Rough figures, taken from calculations and perturbed at random

Formula & Space group & System & Method & Trap depth E$_{c}$ − E$_{t}$ (-1/-3) [eV] \\
\hline
monoclinic ordered Hf$_{0.5}$Zr$_{0.5}$O$_{2}$ & Pc, #7 & H interstitial next to a vacancy on the Zr sublattice (H$_\text{i}$–V$_\text{Zr}$), alloy with ordered site occupancy & approximate HSE06 & 3.98 \\